formula, space group, system, method, remark, result
ScZrNb4C4, R-3m, -, ML-r2SCAN, -, bulk elastic modulus 209 GPa
Cs4KGa9Au2, I-4m2, -, ML-HSE06, -, high-frequency dielectric constant ε_∞ 15.1
largely disordered CdCa on top of amorphous Al2O3, -, -, ML-r2SCAN, a learned potential made the glass; this method failed a lab check, effective work function (EWF) 3.25 eV
Y3Ag4InS8, R-3m, -, "ML-HSE06, on the structure from r2SCAN+rVV10", -, ion-clamped dielectric constant from the HSE06 hybrid functional 7.13
Nb3Sb2Te5, I-43m, "F on Te's site, in the growth that favours it most", ML-r2SCAN with HSE06 band edges, further charges may be stable, defect formation energy with E_F halfway between the VBM and CBM 2.36 eV
SrSn6, P4/nbm, (201) surface plane, ML-r2SCAN, -, surface energy γ 0.46 J m-2
Ca3Mg3Zn2Ga3Ge, P4/nmm, -, ML-r2SCAN, -, ħω_p 4.40 eV
SrMoO4, I41/amd, (001) surface plane, ML-r2SCAN, -, ionization potential (IP) 7.64 eV
K2TiCr2Se6, C2/m, (10-1) surface plane, ML-r2SCAN, -, ionization potential (IP) 4.71 eV
"cubic ScAl3(110)/hexagonal MoN(10-10), coincidence cell 2", -, -, ML-r2SCAN+rVV10, this method failed a lab check, ideal work of separation 2.93 J m-2
GaN with an amorphous Sr0.6La0.4O0.87P0.22 overlayer, -, -, ML-r2SCAN with hybrid band edges, a learned potential made the glass; this method failed a lab check, conduction band lineup (insulator measured from the semiconductor) 0.77 eV
Nb2AgTe4 in bilayer form, -, -, ML-r2SCAN+rVV10, this method failed a lab check, W_sep 0.449 J m-2